{"formula": "PbZr0.25Ti0.75O3–KTa0.75Nb0.25O3 heterointerface on PbTiO3(001)", "xc": "an ML model of a dielectric-dependent hybrid with spin–orbit coupling", "remark": "this method failed a lab check", "E_c(KTa0.75Nb0.25O3) - E_c(PbZr0.25Ti0.75O3) [eV]": -0.07}